Surrogate-model predictions

surrogate r2SCAN+rVV10 gives a β-W(110)/LaGa2(10-11) stack a W_sep of 3.35 J/m2.
surrogate r2SCAN+rVV10 gives Fm-3m SnTe(111) on Cmc21 Ag5SbS4(010) a W_sep of 0.44 J/m2.
surrogate r2SCAN+rVV10 gives a TiAl(110)/PbTe(100) stack (remark: this method failed a lab check: work of separation) a W_sep of 1.44 J/m2.
surrogate r2SCAN+rVV10 predicts that Ca(111) on a rock salt-type ZrN(110) substrate (remark: this method has passed no lab check, and failed one on pairs that react) has a W_sep of 2.45 J/m2.
surrogate r2SCAN+rVV10 predicts that a SrMg(110)/cubic TaN(100) stack has a W_sep of 1.53 J/m2.
surrogate r2SCAN+rVV10 predicts that Ibam Ti6Ge5(010) on Cmcm HfSi2(010) has a W_sep of 3.1 J/m2.
surrogate r2SCAN+rVV10 predicts that Pnma Ru2Si(001) on P-3m1 MgI2(0001) (remark: this method failed a lab check: work of separation) has a W_sep of 0.35 J/m2.
surrogate r2SCAN+rVV10 gives an InBi(001)/Zr3Si(100) stack a W_sep of 2.19 J/m2.
surrogate r2SCAN+rVV10 gives I4/mmm Pt2Si(101) on P6322 BaAl2O4(10-10) (remark: this method failed a lab check: work of separation) a W_sep of 1.15 J/m2.
surrogate r2SCAN+rVV10 predicts that a VB2(10-11)/FePt(101) stack has a W_sep of 3.49 J/m2.
surrogate r2SCAN+rVV10 gives a RuO2(110)/CaTi2O4(001) stack a W_sep of 2.59 J/m2.
surrogate r2SCAN+rVV10 predicts that Ir(001) on a Co2Si-type Ni2Si(101) substrate (remark: this method has passed no lab check, and failed one on pairs that react) has a W_sep of 4.93 J/m2.
surrogate r2SCAN+rVV10 predicts that P213 CoSi(100) on P6/mmm CoSn(10-10) has a W_sep of 2.75 J/m2.
surrogate r2SCAN+rVV10 predicts that a Cu(100)/Pa(101) stack has a W_sep of 3.46 J/m2.
surrogate r2SCAN+rVV10 gives a CoSi2(110)/MgSe(100) stack (remark: this method failed a lab check: work of separation) a W_sep of 0.64 J/m2.
surrogate r2SCAN+rVV10 predicts that a CuTe(001)/Rh(111) stack has a W_sep of 1.66 J/m2.
surrogate r2SCAN+rVV10 gives I4/mmm PbF4(001) on Ia-3 Sc2O3(100) a W_sep of 1.62 J/m2.
surrogate r2SCAN+rVV10 gives an IrO2(100)/AuI(001) stack (remark: this method failed a lab check: work of separation) a W_sep of 0.45 J/m2.
surrogate r2SCAN+rVV10 gives a β-W(110)/LaYO3(001) stack (remark: this method failed a lab check: work of separation) a W_sep of 2.37 J/m2.
surrogate r2SCAN+rVV10 predicts that P-6m2 TaN(10-10) on I4/mcm RbN3(001) (remark: this method failed a lab check: work of separation) has a W_sep of 0.34 J/m2.
surrogate r2SCAN+rVV10 predicts that P3121 IrGe4(0001) on P63/mmc NbSe2(0001) has a W_sep of 1.25 J/m2.
surrogate r2SCAN+rVV10 gives a hexagonal BN(0001)/As2Se3(010) stack a W_sep of 0.25 J/m2.
surrogate r2SCAN+rVV10 gives an InPO4(011)/HfO2(010) (Pbca) stack a W_sep of 1.78 J/m2.
surrogate r2SCAN+rVV10 gives P63/mmc TiSe(10-10) on I4/mmm Ba2HfS4(001) (remark: this method failed a lab check: work of separation) a W_sep of 0.78 J/m2.